Estimates from a network trained on simulations for possibly hypothetical materials (not calculations):

## Lu$_2$VO$_5$ (No. 12)
ML-r²SCAN+U results
universal elastic anisotropy index: 1.28

## Ca$_2$RuO$_2$Se$_2$ (No. 12)
ML-r²SCAN results
universal elastic anisotropy index: 1.18

## La$_2$MgGe$_2$ (No. 127)
ML-r²SCAN results
universal elastic anisotropy index: 0.57

## PbTiO$_4$ (No. 109)
ML-r²SCAN results
universal elastic anisotropy index: 2.12

## In$_5$GeS$_4$ (No. 87)
ML-r²SCAN+rVV10 results
universal elastic anisotropy index: 0.39

## Ti$_5$MoMn$_4$ (No. 123)
ML-r²SCAN results
universal elastic anisotropy index: 0.54

## SrMgCo$_2$NiGe$_2$ (No. 44)
ML-r²SCAN results
universal elastic anisotropy index: 0.74

## Ba$_3$Ra$_3$Sb$_2$P$_4$ (No. 189)
ML-r²SCAN+rVV10 results
universal elastic anisotropy index: 0.161